crystal, functional, remark, separation energy per unit area [J m⁻²]
bilayer FeNiSe4, ML-r2SCAN+rVV10, this method failed a lab check, 0.51